Estimated by a model fitted to DFT

When substitutional Ga on the Zr sublattice paired with a Be_i interstitial in monoclinic ZrO2 is calculated with estimated HSE06 (remark: shallow levels aren't counted), the +2/+1 charge-state transition energy above the VBM is 0.25 eV. We ran ML-HSE06 on the O interstitial with O occupying one Si site as its nearest neighbour in zinc-blende SiGe (F-43m) (an ordered alloy) (remark: shallow levels aren't counted) and found that its (+1/0) level measured from the valence band maximum is 0.24 eV. We ran surrogate HSE06 on a single W atom replacing Mo and an interstitial Be atom side by side in molybdenite (MoS2) (P63/mmc) (remark: shallow levels aren't counted) and found that its thermodynamic charge transition level (+2/+1) from the valence band is 0.86 eV. We ran ML-HSE06 on the C_O-Cu_i pair in hexagonal La2O3 (remark: shallow levels aren't counted) and found that its transition level above valence band (+3/+1) is 2.8 eV. We ran estimated HSE06 on a complex of a F atom occupying a N site and P at a N site in bulk hexagonal BN (remark: shallow levels aren't counted) and found that its ε(+2/+1) referenced to the valence band edge is 2.31 eV. We ran estimated HSE06 on Ga on N's site next to interstitial N in wurtzite AlN (P63mc) (remark: shallow levels aren't counted) and found that its transition level above valence band (0/-1) is 3.48 eV. We ran surrogate HSE06 on the first-neighbour pair formed by the Sb_C substitutional defect and P substituting for C in diamond (remark: shallow levels aren't counted) and found that its energy of the 0/-1 transition above the valence band top is 4.9 eV. We ran ML-predicted HSE06 on In on Si's site next to Pd on Si's site in silicon (remark: shallow levels aren't counted) and found that its E(+1/0) − E_VBM is 0.45 eV. We ran surrogate HSE06 on substitutional K on the Al site with the Be-on-Al substitution as its nearest neighbour in α-Al2O3 (R-3c) (remark: shallow levels aren't counted) and found that its transition level for +2/+1 relative to the VBM is 0.39 eV. When the nearest-neighbour pair of the Be_Si substitutional defect and the B_Si substitutional defect in low quartz (SiO2) is calculated with ML-HSE06 (remark: shallow levels aren't counted), the ε(-2/-3) referenced to the valence band edge is 4.97 eV. We ran ML-predicted HSE06 on a vacancy on the Ca site paired with a N interstitial in fluorite CaF2 (remark: shallow levels aren't counted) and found that its +3/+2 level, VBM-referenced is 0.44 eV. We ran surrogate HSE06 on a complex of As replacing a Ga atom and a Na_Ga substitution in zinc-blende GaAs (remark: shallow levels aren't counted) and found that its transition level for -1/-2 relative to the VBM is 1.34 eV. We ran estimated HSE06 on a nearest-neighbor pair of a Ta atom occupying a Hf site and Nb on the Hf site in monoclinic HfO2 (remark: shallow levels aren't counted) and found that its +1/0 ionization level above the VBM is 4.25 eV. We ran estimated HSE06 on the 1NN complex of substitutional P on the O site with Cu at a site normally held by Si in hafnon, HfSiO4 (remark: shallow levels aren't counted) and found that its (+6/+4) level measured from the valence band maximum is 0.3 eV. When a complex of substitutional Al on the W sublattice and a Ni_i interstitial in 2H-WS2 (P63/mmc) is calculated with ML-estimated HSE06 (remark: shallow levels aren't counted), the ε(-1/-2) above the valence band maximum is 0.9 eV. When the Cl_O-N_i complex in wurtzite ZnO is calculated with ML-estimated HSE06 (remark: shallow levels aren't counted), the +1/0 level, VBM-referenced is 0.89 eV.